Estimated by a model fitted to DFT

| formula | method | remark | W_sep [J/m^2] |
|---|---|---|---|
| KBr(110) (rock salt type)–Pt3Sn(111) interface | ML-predicted r²SCAN+rVV10 | this method failed a lab check: a work of adhesion's change between two substrates | 0.55 |
| hexagonal V2AlC(0001) grown on orthorhombic PtGe(001) | ML-predicted r²SCAN+rVV10 | - | 3.79 |
| WC-type MoP(10-11) grown on cubic CsAu(110) | ML-predicted r²SCAN+rVV10 | this method failed a lab check: work of separation | 1.22 |
| P-62m Pt2Ge(10-11) on P4/mmm NbRu(111) | ML-predicted r²SCAN+rVV10 | - | 4.32 |
| cubic LaRu2(100) grown on tetragonal AlInAs2(001) [zincblende (100)] | ML-predicted r²SCAN+rVV10 | this method failed a lab check: work of separation | 2.17 |
| hexagonal MnAs(10-10) grown on rock-salt PaAs(100) | ML-predicted r²SCAN+rVV10 | - | 1.49 |
| R-3m NaLuS2(10-14) on Fm-3m NaCl(100) | ML-predicted r²SCAN+rVV10 | - | 0.77 |
| cubic NiMnSb(100) grown on tetragonal HfH2(101) | ML-predicted r²SCAN+rVV10 | - | 2.59 |
| tetragonal HfH2(101) grown on rhombohedral Ca2AsI(0001) | ML-predicted r²SCAN+rVV10 | this method failed a lab check: work of separation | 0.25 |
| CsCl-type LiTl(110) grown on γ-Sr2GeSe4(010) | ML-predicted r²SCAN+rVV10 | this method failed a lab check: work of separation | 0.72 |
| WC-type MoP(10-10) grown on tetragonal Cu2ZnSnSe4(100) | ML-predicted r²SCAN+rVV10 | this method failed a lab check: work of separation | 0.84 |
| hexagonal Be(0001) grown on orthorhombic LaGaO3(100) | ML-predicted r²SCAN+rVV10 | this method failed a lab check: work of separation | 1.44 |
| tetragonal Ta2Se(001) grown on rhombohedral ScAlCO(01-12) | ML-predicted r²SCAN+rVV10 | this method failed a lab check: work of separation | 0.55 |
| orthorhombic FeAl3Si2(100) grown on cubic ZrO2(111) | ML-predicted r²SCAN+rVV10 | this method failed a lab check: work of separation | 1.18 |
| I4/mmm In(110) on Pm-3m LuMg(100) | ML-predicted r²SCAN+rVV10 | - | 2.35 |
| tetragonal Ba3SiO5(112) grown on tetragonal Zr3GeO8(001) | ML-predicted r²SCAN+rVV10 | - | 0.53 |